Surrogate-model predictions

{"compound": "Cmcm BaPd(111) deposited on P4_2/mnm IrO2(110)", "method": "ML-predicted r²SCAN+rVV10", "interfacial work of separation [J/m^2]": 2.55}
{"compound": "P4_2/mnm IrO2(100) deposited on Cmcm CaAg(001)", "method": "ML-predicted r²SCAN+rVV10", "interfacial work of separation [J/m^2]": 3.12}
{"compound": "Cmcm Sr2Ta2O7(010) deposited on I-4 Cu2ZnSnSe4(100)", "method": "ML-predicted r²SCAN+rVV10", "interfacial work of separation [J/m^2]": 0.32}
{"compound": "P-6m2 TaN(10-10) deposited on P6_3/mmc Ti3Al(0001)", "method": "ML-predicted r²SCAN+rVV10", "interfacial work of separation [J/m^2]": 3.83}
{"compound": "Ce(001)/spinel-type MgGa2O4(001) interface", "method": "ML-predicted r²SCAN+rVV10", "remark": "this method failed a lab check: a work of adhesion's change between two substrates", "interfacial work of separation [J/m^2]": 1.56}
{"compound": "R-3m Bi3Se4(0001) deposited on P2_13 PtAl(111)", "method": "ML-predicted r²SCAN+rVV10", "interfacial work of separation [J/m^2]": 1.45}
{"compound": "R-3m RbHoO2(10-14) deposited on Fm-3m ZrO2(110)", "method": "ML-predicted r²SCAN+rVV10", "interfacial work of separation [J/m^2]": 1.65}
{"compound": "P6/mmm TaB2(0001) deposited on R-3m Cs2O(10-14)", "method": "ML-predicted r²SCAN+rVV10", "remark": "this method failed a lab check: work of separation", "interfacial work of separation [J/m^2]": 0.77}
{"compound": "P6_3/mmc C(0001) deposited on P6_3/mmc Be(0001)", "method": "ML-predicted r²SCAN+rVV10", "interfacial work of separation [J/m^2]": 0.36}
{"compound": "F-43m GaN(100) deposited on Fm-3m LaP(100)", "method": "ML-predicted r²SCAN+rVV10", "interfacial work of separation [J/m^2]": 3.27}
{"compound": "Pm-3m LaPb3(111) deposited on Fm-3m Ca(111)", "method": "ML-predicted r²SCAN+rVV10", "interfacial work of separation [J/m^2]": 1.42}
{"compound": "Pnma CuSbS2(001) deposited on P6/mmm Li3N(11-20)", "method": "ML-predicted r²SCAN+rVV10", "interfacial work of separation [J/m^2]": 1.47}
{"compound": "Fm-3m Pd(100) deposited on P-3m1 Ni2In3(10-10)", "method": "ML-predicted r²SCAN+rVV10", "interfacial work of separation [J/m^2]": 3.45}
{"compound": "Fd-3m LaRu2(100) deposited on Fm-3m HoN(100)", "method": "ML-predicted r²SCAN+rVV10", "remark": "this method failed a lab check: work of separation", "interfacial work of separation [J/m^2]": 2.14}
{"compound": "Pna2_1 ZnCl2(010) deposited on P4_2/mmc PtS(110)", "method": "ML-predicted r²SCAN+rVV10", "interfacial work of separation [J/m^2]": 0.65}
{"compound": "Pnma Ru2Si(100) deposited on P6_3/mmc Ta2AlC(0001)", "method": "ML-predicted r²SCAN+rVV10", "interfacial work of separation [J/m^2]": 5.89}